Estimated by a model fitted to DFT

estimated HSE gives Ge on C's site next to interstitial Cu in C (Fd-3m) a binding energy Eb for (Ge_C–Cuᵢ)⁺ from Ge_C⁰ + Cuᵢ⁺ (positive if bound) of -0.01 eV.
estimated HSE predicts that the Bi–B complex (Bi_Ge–B_Ge) in zincblende SiGe (No. 216) (chemically ordered alloy) has a binding energy Eb for EF at the VBM (positive if bound) of 0.37 eV.
estimated HSE gives the Ge–Al complex (Ge_Hf–Al_Hf) in monoclinic HZO (No. 7) (chemically ordered alloy) a binding energy Eb for (Al_Hf–Ge_Hf)⁺ from Al_Hf⁰ + Ge_Hf⁺ (positive if bound) of 0.53 eV.
ML-estimated HSE predicts that the Ni–F complex (Niᵢ–F_O) in α-alumina (No. 167) has a binding energy Eb for EF at midgap (positive if bound) of 0 eV.
ML-estimated HSE predicts that the vacancy–B complex (V_Zr–B_Zr) in monoclinic zirconia (No. 14) has a binding energy Eb for EF at the CBM (positive if bound) of 0.22 eV.
ML-HSE gives the O–Ge complex (Oᵢ–Ge_Sn) in cassiterite (tin dioxide) a binding energy Eb for (Ge_Sn–Oᵢ)²⁺ from Ge_Sn⁰ + Oᵢ²⁺ (positive if bound) of 0.51 eV.
ML-HSE predicts that Al on Mo's site next to Sc on Mo's site in 2H-MoS2 (P63/mmc) has a binding energy Eb for (Al_Mo–Sc_Mo)⁻ from Al_Mo⁻ + Sc_Mo⁻ + h⁺ (positive if bound) of 0.18 eV.
ML-estimated HSE predicts that Ta on B's site next to Ta on B's site in h-BN (P63/mmc) has a binding energy Eb for (Ta_B–Ta_B)⁻ from Ta_B⁻ + Ta_B⁰ (positive if bound) of 2.06 eV.
ML-predicted HSE predicts that the Ti–Fe complex (Ti_In–Fe_In) in c-indium oxide has a binding energy Eb for neutral defects (positive if bound) of 0.62 eV.
ML-estimated HSE predicts that the Cl–Ge complex (Clᵢ–Ge_Si) in silicon has a binding energy Eb for EF at midgap (positive if bound) of -0.05 eV.
surrogate HSE gives the N–Ca complex (Nᵢ–Ca_C) in 4H-silicon carbide (No. 186) a binding energy Eb for (Ca_C–Nᵢ)⁻ from Ca_C⁻ + Nᵢ⁰ (positive if bound) of 1.56 eV.
ML-predicted HSE predicts that As on Si's site next to Nb on Si's site in beta-Si3N4 (P63/m) has a binding energy Eb for (As_Si–Nb_Si)³⁻ from As_Si⁻ + Nb_Si²⁻ (positive if bound) of 0.72 eV.
estimated HSE predicts that the C–C complex (C_P–C_Ga) in gallium phosphide has a binding energy Eb for (C_Ga–C_P)⁰ from C_Ga⁺ + C_P⁻ (positive if bound) of 0.79 eV.
estimated HSE predicts that Ba on In's site next to Lu on In's site in InGaZnO4 (P2/m) (an ordered alloy) has a binding energy Eb for (Ba_In–Lu_In)⁺ from Ba_In⁺ + Lu_In⁰ (positive if bound) of 0.17 eV.
surrogate HSE predicts that the Cl–F complex (Clᵢ–F_N) in sinoite (disilicon dinitride oxide) has a binding energy Eb for EF at the CBM (positive if bound) of -0.02 eV.
ML-HSE predicts that F on O's site next to P on Hf's site in monoclinic HfO2 (P21/c) has a binding energy Eb for (F_O–P_Hf)²⁻ from F_O⁺ + P_Hf³⁻ (positive if bound) of 1.19 eV.
ML-predicted HSE predicts that the Ni–Li complex (Ni_In–Li_Ga) in CuAu-I ordered GaInAs₂ (chemically ordered alloy) has a binding energy Eb for neutral defects (positive if bound) of 0.41 eV.
ML-predicted HSE predicts that the Zn–Ag complex (Zn_Ga–Ag_Ga) in β-gallium oxide (No. 12) has a binding energy Eb for (Ag_Ga–Zn_Ga)⁻ from Ag_Ga⁰ + Zn_Ga⁻ (positive if bound) of 0.27 eV.
ML-predicted HSE gives C on Si's site next to Zn on Si's site in α-quartz SiO2 (P3221) a binding energy Eb for (C_Si–Zn_Si)⁰ from C_Si⁰ + Zn_Si⁰ (positive if bound) of 1.32 eV.
estimated HSE gives Re on Zr's site next to Y on Zr's site in ZrSiO4 (I41/amd) a binding energy Eb for (Re_Zr–Y_Zr)⁰ from Re_Zr⁺ + Y_Zr⁻ (positive if bound) of 0.34 eV.
estimated HSE gives the vacancy–Ta complex (V_F–Ta_Ca) in fluorite calcium fluoride a binding energy Eb for neutral defects (positive if bound) of 1.16 eV.
ML-HSE predicts that Nb on Zn's site next to a vacancy of Te in ZnTe (F-43m) has a binding energy Eb for neutral defects (positive if bound) of 0.6 eV.
ML-estimated HSE gives Ga on Ge's site next to interstitial Mn in α-quartz GeO2 (P3121) a binding energy Eb for (Ga_Ge–Mnᵢ)²⁺ from Ga_Ge⁰ + Mnᵢ²⁺ (positive if bound) of 1.21 eV.
surrogate HSE predicts that Lu on Al's site next to Y on Al's site in wurtzite AlN (P63mc) has a binding energy Eb for EF at midgap (positive if bound) of -0.11 eV.